ML estimates for materials that may not exist (not simulated directly):

* iron-silicon amorphous alloy (61 at.% Fe and 39 at.% Si, 2.267 g/cm3): ML-r2SCAN+rVV10 (remark: a learned potential made the glass) E 184 GPa
* amorphous Si73Co27 oxynitride with 28% N: ML-r2SCAN+rVV10 (remark: a learned potential made the glass) E 107 GPa
* a-Ti22.4Bi10.2Si2.5O65: ML-r2SCAN+rVV10 (remark: a learned potential made the glass) E 90 GPa
* a-Zr18.1La13.5Ti3.9O64.4: ML-r2SCAN+rVV10 (remark: a learned potential made the glass) E 108 GPa
* amorphous iron-carbon (6 at.% Fe and 94 at.% C, 2.745 g/cm3): ML-r2SCAN+rVV10 (remark: a learned potential made the glass) E 472 GPa
* a-Si20.5Lu10.4B5O64.1: ML-r2SCAN+rVV10 (remark: a learned potential made the glass) E 71 GPa
* a-Ga26.5In10.6Zn3.7O59.3: ML-r2SCAN+rVV10 (remark: a learned potential made the glass) E 112 GPa
* amorphous Sb32Zr33S27Se8: ML-r2SCAN+rVV10 (remark: a learned potential made the glass) E 55 GPa
* amorphous gallium-germanium-antimony-sulfur (34 at.% Ga, 33 at.% Ge, 8 at.% Sb and 25 at.% S): ML-r2SCAN+rVV10 (remark: a learned potential made the glass) E 69 GPa
* a-Ti12.6Al9.4Si7.3Hf5.6O65.1: ML-r2SCAN+rVV10 (remark: a learned potential made the glass) E 116 GPa
* amorphous Sb8Si9Se83: ML-r2SCAN+rVV10 (remark: a learned potential made the glass) E 13.0 GPa
* a-Nb14.4Ti14.1La2.8O68.6: ML-r2SCAN+rVV10 (remark: a learned potential made the glass) E 91 GPa
* a-Ta17.2Sc11.7Hf3.6O67.6: ML-r2SCAN+rVV10 (remark: a learned potential made the glass) E 114 GPa
* amorphous tin-germanium-selenium (77 at.% Sn, 7 at.% Ge and 16 at.% Se): ML-r2SCAN+rVV10 (remark: a learned potential made the glass) E 43.3 GPa
* a-Sr38.1Ga9.5O52.4: ML-r2SCAN+rVV10 (remark: a learned potential made the glass) E 58 GPa
* amorphous indium-selenium-sulfur (31 at.% In, 55 at.% Se and 14 at.% S): ML-r2SCAN+rVV10 (remark: a learned potential made the glass) E 29.5 GPa
* tungsten-niobium-tantalum-zirconium amorphous alloy (69 at.% W, 18 at.% Nb, 7 at.% Ta and 6 at.% Zr): ML-r2SCAN (remark: a learned potential made the glass; the modulus is about 15% above a fully relaxed glass's) E 178 GPa
* a-Zn40.3Y3.8Zr3.3O52.6: ML-r2SCAN+rVV10 (remark: a learned potential made the glass) E 93 GPa
* amorphous titanium-niobium-silicon-phosphorus (48 at.% Ti, 12 at.% Nb, 11 at.% Si and 29 at.% P): ML-r2SCAN (remark: a learned potential made the glass; the modulus is about 15% above a fully relaxed glass's) E 162 GPa
* amorphous germanium-tellurium-selenium-sulfur (22 at.% Ge, 36 at.% Te, 36 at.% Se and 6 at.% S): ML-r2SCAN+rVV10 (remark: a learned potential made the glass) E 16.7 GPa
* amorphous Si24N32H34C10 at 2.658 g/cm³: ML-r2SCAN+rVV10 (remark: a learned potential made the glass) E 198 GPa
* a-In19.1Sn13.5Si2.2Zn2.6O62.6: ML-r2SCAN+rVV10 (remark: a learned potential made the glass) E 111 GPa
* a-SiB1.703 (2.312 g/cm3): ML-r2SCAN+rVV10 (remark: a learned potential made the glass) E 180 GPa
* a-Si20.8Y15.1O64.2: ML-r2SCAN+rVV10 (remark: a learned potential made the glass) E 88 GPa